Surrogate-model predictions

Q: What does estimated r2SCAN+rVV10 give for Pm-3m ScRh3(100) on I4/m Zr5Te4(110)?
A: The work of separation is 2.69 J m⁻².

Task: estimate the estimated r2SCAN+rVV10 result for Pm-3m ThTe(111) on P6322 Ni3N(0001).
Answer: work of separation 3.97 J m⁻²

Task: estimate the estimated r2SCAN+rVV10 result for cubic lanthanum tristannide (100) grown on Co2Si-type dinickel germanide (100).
Answer: work of separation 2.16 J m⁻²

Task: estimate the estimated r2SCAN+rVV10 result for tetragonal tungsten disilicide (001) grown on orthorhombic AuSn4(010).
Answer: work of separation 1.64 J m⁻²

Q: What does estimated r2SCAN+rVV10 give for hexagonal Pt2Ge(11-21) grown on tetragonal CsAgO(101) (remark: this method failed a lab check: work of separation)?
A: The work of separation is 0.87 J m⁻².

Q: What does estimated r2SCAN+rVV10 give for cubic calcium oxide (100) grown on cubic strontium fluoride (111)?
A: The work of separation is 0.67 J m⁻².

Q: What does estimated r2SCAN+rVV10 give for hexagonal magnesium diboride (10-10) grown on trigonal calcium magnesium nitride (10-11) (remark: this method failed a lab check: work of separation)?
A: The work of separation is 3.15 J m⁻².

Task: estimate the estimated r2SCAN+rVV10 result for orthorhombic YCuS2(001) grown on rhombohedral cadmium chloride (0001).
Answer: work of separation 0.21 J m⁻²

Q: What does estimated r2SCAN+rVV10 give for P63/mmc Nb2AlC(0001) on Fm-3m Au(111)?
A: The work of separation is 4.19 J m⁻².

Q: What does estimated r2SCAN+rVV10 give for tetragonal V3B2(100) grown on B2 YbIn(100)?
A: The work of separation is 3.27 J m⁻².

Task: estimate the estimated r2SCAN+rVV10 result for R-3m Y2C(10-14) on P-3m1 Er2O2Se(01-11) (remark: this method failed a lab check: work of separation).
Answer: work of separation 1.74 J m⁻²

Q: What does estimated r2SCAN+rVV10 give for cubic Li2AgSb(110) grown on monoclinic lanthanum oxyorthosilicate (010)?
A: The work of separation is 1.14 J m⁻².

Q: What does estimated r2SCAN+rVV10 give for trigonal tin diselenide (0001) grown on cubic silicon(100)?
A: The work of separation is 1.68 J m⁻².

Q: What does estimated r2SCAN+rVV10 give for cobalt aluminide (110) in contact with niobium nitride (001) (remark: this method has passed no lab check, and failed one on pairs that react)?
A: The work of separation is 2.59 J m⁻².

Task: estimate the estimated r2SCAN+rVV10 result for cubic TiIr3(111) grown on β-Ta2N(0001).
Answer: work of separation 6.23 J m⁻²

Task: estimate the estimated r2SCAN+rVV10 result for orthorhombic silicon disulfide (110) grown on cubic zinc sulfide (100).
Answer: work of separation 0.2 J m⁻²